| crystal | functional | remark | work of separation [J/m^2] |
|---|---|---|---|
| trigonal La2O2S(01-11) on a body-centered cubic Ta(110) substrate, fit 4 | ML-r2SCAN+rVV10 | this method failed a lab check | 1.9 |
| hexagonal PdTe(10-10) on a cubic TaN(100) substrate | ML-r2SCAN+rVV10 | this method failed a lab check | 1.4 |
| Im-3m Na(100) on Pm-3m SrTiO3(100) | ML-r2SCAN+rVV10 | this method failed a lab check | 1.3 |
| cubic OsSi(110) on a cubic Si(100) substrate | ML-r2SCAN+rVV10 | this method failed a lab check | 3.1 |
| rhombohedral RbDyO2(0001) on a cubic Yb(100) substrate | ML-r2SCAN+rVV10 | this method failed a lab check | 0.2 |
| cubic NaCl(110) on a monoclinic ZrS3(001) substrate | ML-r2SCAN+rVV10 | this method failed a lab check | 0.2 |
| Cmc21 Ge2ON2(100) on R-3c Cr2O3(0001) | ML-r2SCAN+rVV10 | this method failed a lab check | 2.0 |
| hexagonal Cr2AlC(0001) on a rhombohedral B(01-12) substrate | ML-r2SCAN+rVV10 | this method failed a lab check | 4.8 |
| orthorhombic SrHfO3(001) on a cubic GaAs(110) substrate, fit 4 | ML-r2SCAN+rVV10 | this method failed a lab check | 1.4 |
| hexagonal Dy(0001) on a hexagonal MoTe2(0001) substrate, fit 2 | ML-r2SCAN+rVV10 | this method failed a lab check | 1.4 |
| B1 NdS(100) on a rhombohedral CaSnF6(11-20) substrate, fit 2 | ML-r2SCAN+rVV10 | this method failed a lab check | 2.2 |
| R-3 MgTiO3(10-14) on F-43m TiCoSb(110) | ML-r2SCAN+rVV10 | this method failed a lab check | 1.6 |